Machine-learning estimates, not calculations

ML-predicted r2SCAN predicts that the interstitial W atom carrying total charge +1 in Ga2O3 (C2/m) (β-phase) has a migration barrier of 0.81 eV.

estimated r2SCAN predicts that the 0 state of Cr_int in ZnTe (F-43m) (zinc-blende) has a migration barrier of 0.63 eV.

estimated r2SCAN predicts that interstitial In, q = +1 in Y3Al5O12 (garnet) has a hopping barrier for long-range diffusion of 0.68 eV.

ML-r2SCAN gives the W interstitial in the +2 charge state in GaAs (zinc-blende) a long-range migration barrier of 1.26 eV.

ML-predicted r2SCAN predicts that Al on the Ru site paired with a Ru vacancy in Ru (hcp) has a migration barrier of 2.13 eV.

ML-predicted r2SCAN predicts that mobile interstitial La with charge +3 in Cu2O (cuprite) has an energy barrier for diffusion (excluding formation) of 0.71 eV.

ML-HSE06 predicts that Ge(i)(0) in TiO2 (anatase) has a kinetic barrier to long-range diffusion of 0.94 eV.

ML-r2SCAN gives Mn migration by the interstitial mechanism in SiC (F-43m) (3C, charge 0) a migration enthalpy of 2.13 eV.

ML-predicted r2SCAN predicts that B atom at an interstitial site in fcc Ir has a migration energy of 1.4 eV.

ML-estimated r2SCAN gives migration of interstitial cobalt in Sc2O3 (Ia-3) (bixbyite, charge +2) a long-range migration barrier of 1.43 eV.

ML-estimated r2SCAN gives the +2 state of the Se_O-V_O pair in HfSiO4 (I41/amd) (zircon-type) a kinetic barrier to long-range diffusion of 2.83 eV.

surrogate r2SCAN predicts that interstitial Cr atoms with charge +3 in BAs (zinc-blende) has a rate-limiting migration barrier of 2.13 eV.

ML-predicted HSE06 gives Sn atom at an interstitial site in charge state 0 in WSe2 (bulk 2H) a migration barrier of 1.34 eV.

surrogate r2SCAN predicts that H migration by the interstitial mechanism in ZnO (P63mc) (wurtzite, charge -1) has an activation energy for migration of 1.04 eV.

estimated r2SCAN predicts that the interstitial P atom with charge -1 in CdTe (zinc-blende) has a long-range migration barrier of 0.73 eV.

estimated r2SCAN gives Ag(i) carrying total charge +2 in tetragonal ZrO2 a migration barrier of 1.82 eV.

ML-predicted r2SCAN predicts that Y migration by the interstitial mechanism in ZnS (F-43m) (zinc-blende, charge +1) has a migration energy of 1.12 eV.

surrogate r2SCAN gives P on In moving with a neighbouring V_In carrying total charge -1 in In2O3 (bixbyite) a migration enthalpy of 2.82 eV.

estimated r2SCAN predicts that interstitial Ta diffusion in AlAs (F-43m) (zinc-blende, charge 0) has an activation energy for migration of 1.81 eV.

ML-predicted r2SCAN gives the +2 state of Te interstitial in polar orthorhombic HfO2 a rate-limiting migration barrier of 1.57 eV.

ML-predicted r2SCAN gives C atom at an interstitial site, q = +4 in BeO (P63mc) (wurtzite) a hopping barrier for long-range diffusion of 2.63 eV.

ML-estimated r2SCAN predicts that interstitial Fe carrying total charge +3 in Si3N4 (P63/m) (β-phase) has a migration barrier of 0.37 eV.

ML-predicted HSE06 gives S_O with a neighbouring V_O with charge +2 in ZrSiO4 (I41/amd) (zircon-type) a migration barrier of 2.36 eV.

ML-r2SCAN predicts that As_i [+1] in SnO (tetragonal) has a migration barrier of 0.79 eV.